Machine-learning estimates, not calculations

When CoAl(110) on YVO4(110) (zircon structure) is calculated with ML-estimated r2SCAN+rVV10 (remark: this method failed a lab check: a work of adhesion's change between two substrates), the reversible work per unit area to separate the interface into two free surfaces is 1.17 J/m2.